| formula | theory | electron Schottky barrier [eV] |
|---|---|---|
| Pb-ended PbTiO3(100)/Hf(0001) interface | ML-r²SCAN+rVV10 with HSE06 band edges | 0.5 |
| Sn(100) on YVO4(100) (zircon structure) | ML-r²SCAN+rVV10 with HSE06 band edges | 0.3 |
| HfGeO4(112)/In(101) interface | ML-r²SCAN+rVV10 with HSE06 band edges | 2.7 |
| Pt(001) on LiCl(001) (rock salt structure) | ML-r²SCAN+rVV10 with HSE06 band edges | 4.5 |
| KBr(001)/Pd(111) interface | ML-r²SCAN+rVV10 with HSE06 band edges | 2.5 |
| ZnWO4(010)/AgMg(110) interface | ML-r²SCAN+rVV10 with HSE06 band edges | 0.4 |
| YAlO3(010)/Ta(110) interface | ML-r²SCAN+rVV10 with HSE06 band edges | 3.4 |
| TiN(001) on LiTaO3(11−20) (lithium niobate structure) | ML-r²SCAN+rVV10 with HSE06 band edges | 0.9 |
| LiCl(001)/CuPd(110) interface | ML-r²SCAN+rVV10 with HSE06 band edges | 4.1 |
| YVO4(100)/Cu3Au(111) interface | ML-r²SCAN+rVV10 with HSE06 band edges | 0.4 |
| Y2SiO5(001)/K(110) interface | ML-r²SCAN+rVV10 with HSE06 band edges | 1.9 |
| WO3(001)/Cd(0001) interface | ML-r²SCAN+rVV10 with HSE06 band edges | 0.3 |